Machine-learning estimates, not calculations

compound & space group & case & functional & remark & result \\
\hline
ferroelectric orthorhombic hafnium oxide & - & C-for-Hf substitution paired with a F-for-O substitution & surrogate hybrid DFT (HSE06) & shallow levels aren't counted & charge-state transition level (5−/6−) referenced to the VBM 5.92 eV \\
beta-gallium oxide & - & P-for-Ga substitution paired with an interstitial Cl atom & estimated hybrid DFT (HSE06) & shallow levels aren't counted & charge-state transition level (+/0) referenced to the VBM 3.74 eV \\
4H-SiC & P63mc & P on Si's site next to a vacancy of C & ML-hybrid DFT (HSE06) & shallow levels aren't counted & charge-state transition level (3+/2+) referenced to the VBM 0.67 eV \\
zincblende zinc sulfide & No. 216 & Ti-for-Zn substitution paired with a S-site vacancy & ML-hybrid DFT (HSE06) & shallow levels aren't counted & charge-state transition level (3+/2+) referenced to the VBM 0.66 eV \\
wurtzite aluminum nitride & - & Be-for-Al substitution paired with a Sr-for-Al substitution & ML-hybrid DFT (HSE06) & shallow levels aren't counted & acceptor ionization energy (0/−) 1.28 eV \\
cubic scandium oxide & No. 206 & I-for-O substitution paired with a Te-for-O substitution & surrogate hybrid DFT (HSE06) & shallow levels aren't counted & charge-state transition level (5+/3+) referenced to the VBM 0.78 eV \\
zincblende gallium phosphide & No. 216 & C-for-Ga substitution paired with a Zn-for-Ga substitution & surrogate hybrid DFT (HSE06) & shallow levels aren't counted & acceptor ionization energy (0/−) 1.95 eV \\
2H-MoS2 & P63/mmc & B on Mo's site next to Mg on Mo's site & ML-hybrid DFT (HSE06) & shallow levels aren't counted & acceptor ionization energy (0/−) 0.33 eV \\
corundum (alumina) & - & F-for-O substitution paired with an In-for-Al substitution & ML-estimated hybrid DFT (HSE06) & shallow levels aren't counted & charge-state transition level (+/−) referenced to the VBM 6.59 eV \\
sinoite (disilicon dinitride oxide) & - & La-for-Si substitution paired with a Ta-for-Si substitution & ML-predicted hybrid DFT (HSE06) & shallow levels aren't counted & charge-state transition level (2+/+) referenced to the VBM 0.43 eV \\
bixbyite In2O3 & Ia-3 & Be on In's site next to Y on In's site & ML-estimated hybrid DFT (HSE06) & shallow levels aren't counted & charge-state transition level (+/0) referenced to the VBM 0.94 eV \\
α-quartz silica & No. 154 & Ca-for-Si substitution paired with a Lu-for-Si substitution & estimated hybrid DFT (HSE06) & shallow levels aren't counted & charge-state transition level (−/2−) referenced to the VBM 3.92 eV \\
antiferrodistortive strontium titanate & - & Ge-for-Ti substitution paired with a Zn-for-Ti substitution & surrogate hybrid DFT (HSE06) & shallow levels aren't counted & charge-state transition level (+/0) referenced to the VBM 0.44 eV \\
wurtzite gallium nitride & No. 186 & F-for-N substitution paired with the Ga self-interstitial & ML-predicted hybrid DFT (HSE06) & shallow levels aren't counted & charge-state transition level (5+/3+) referenced to the VBM 0.61 eV \\
h-BN & P63/mmc & Na on B's site next to Si on B's site & ML-hybrid DFT (HSE06) & shallow levels aren't counted & charge-state transition level (2−/3−) referenced to the VBM 5.09 eV \\
diamond cubic Si & Fd-3m & interstitial K next to interstitial N & estimated hybrid DFT (HSE06) & shallow levels aren't counted & charge-state transition level (+/0) referenced to the VBM 0.31 eV \\